{"formula": "BiS3Y", "sg": "Pnma", "xc": "ML-HSE06", "predicted energy band gap [eV]": 2.40}
{"formula": "Sr2SnO4", "sg": "R-3", "case": "Sr migration by the vacancy mechanism, charge: 2, path: the easiest", "xc": "ML-HSE06 on a learned potential's paths", "migration energy [eV]": 0.91}
{"formula": "BaIn2Ge", "sg": "Cmcm", "case": "(221) surface", "xc": "an ML model of the study of adsorption in HSE06+D4 (starting from r2SCAN's structures)", "CO adsorption energy (HSE06+D4) [eV]": -0.51}
{"formula": "Na2Pd3S2", "sg": "R-3m", "case": "(0001) face", "xc": "ML-RPBE", "work function Φ [eV]": 3.07}
{"formula": "ErGa2O6Y", "sg": "Pmc2_1", "xc": "ML-r2SCAN", "hole eff. mass [m0]": 3.8}
{"formula": "Ca23O32PtZr4", "sg": "Cmmm", "xc": "ML-r2SCAN", "elastic shear modulus [GPa]": 67}
{"formula": "GePtS3", "sg": "C2/m", "xc": "ML-r2SCAN+rVV10", "bulk modulus [GPa]": 30.6}
{"formula": "amorphous Si31In29Sn22Zn18 oxide", "xc": "ML-r2SCAN+rVV10", "remark": "a learned potential made the glass", "material density [g/cm3]": 5.17}
{"formula": "Sc3InN (100)/BaMg2Sb2 (10-11) stack", "xc": "ML-r2SCAN+rVV10 with HSE06 band edges", "remark": "this method failed a lab check", "n-type SBH [eV]": 0.11}
{"formula": "O12TeY6", "sg": "R-3", "case": "substitutional holmium on the yttrium site, at the chemical potential limit most favorable to the defect", "xc": "ML-r2SCAN with HSE06 band edges", "remark": "further charges may be stable", "defect formation enthalpy with the Fermi energy at midgap [eV]": 0.05}
{"formula": "C10Mo9ScY3Zr", "sg": "Cm", "xc": "ML-r2SCAN", "formation energy per atom [eV per atom]": -0.40}
{"formula": "Ga4PbRh2Te6", "sg": "P-1", "xc": "ML-r2SCAN", "average LTC at room temperature excluding isotope scattering, from r2SCAN Boltzmann transport calculations [W/(m·K)]": 1.62}